These calculated values have been blurred a little, so none is exact

| Crystal | Symmetry | System | Theory | Remark | Result |
|---|---|---|---|---|---|
| monoclinic HfO2 | - | Sn on Hf's site next to interstitial F | approximate HSE06 | Sn_Hf–F_i can rearrange into a lower defect | thermodynamic -1/-3 level above the valence band 4.42 eV |
| 4H-SiC | P63mc | Si at a site normally held by C adjacent to a single Ge atom replacing Si | approximate HSE06 | Ge_Si–Si_C(+1) can rearrange into a lower defect; Ge_Si–Si_C(0) can rearrange into a lower defect | +1/0 charge-state transition energy above the VBM 0.1 eV |
| monoclinic ZrO2 | - | Nb atom occupying a Zr site beside N substituting for O | approximate HSE06 | - | transition level above valence band (+3/0) 1.7 eV |